formula & space group & method & remark & result \\
\hline
P4/mmm SrNb4O6(001) on P-6m2 InSe(0001) & - & ML-r²SCAN+rVV10 with HSE06 band edges & this method failed a lab check & Schottky barrier height for electrons -0.2 eV \\
tetragonal MoPt9In2(100) surface & #123 & ML-DFT-r2SCAN & - & surface energy γ 1.9 J m-2 \\